Machine-learning estimates, not calculations

{"formula": "Al-ended aluminum diboride (0001) (aluminium diboride type)/copper (001) interface", "xc": "ML-estimated r²SCAN+rVV10", "remark": "this method has passed no lab check, and failed one on pairs that react", "work of separation [J/m²]": 3.42}
{"formula": "tin (100) deposited on titanium dioxide (100) [P42/mnm]", "xc": "ML-estimated r²SCAN+rVV10", "remark": "this method failed a lab check: work of separation", "work of separation [J/m²]": 0.49}
{"formula": "I41md NbAs(103) on I4/mmm Bi2O2Se(103)", "xc": "ML-estimated r²SCAN+rVV10", "remark": "this method failed a lab check: work of separation", "work of separation [J/m²]": 1.06}
{"formula": "YRh2 (111) deposited on zirconium trisulfide (001)", "xc": "ML-estimated r²SCAN+rVV10", "remark": "this method failed a lab check: work of separation", "work of separation [J/m²]": 2.13}